Estimates, from a fitted model

Columns: ML-estimated ionization energy [eV]; ML-estimated θ_D [kelvin]; ML-estimated shear modulus [GPa]; ML-estimated total thermal conductivity [W/mK]; ML-estimated high-frequency dielectric constant
Ag13Te2Bi3S15, 5.59 160 12 0.253 9.3
Sc2Se3, 5.79 300 34 2.88 8.1
Sn7Se3S4, 4.86 200 21 1.09 14.6
Cu0.97Zn0.03O, 5.99 350 36 5.4 7.2
H6PdCNF3, 7.26 270 9 1.61 2.51
Ne0.94Ge0.06 (Fm-3m), 14.06 120 2.7 3.03 1.65
Ge0.75P0.25, 5.10 320 37 8.2 15.3
Ag4Si2HgS7, 6.35 200 16 0.259 6.0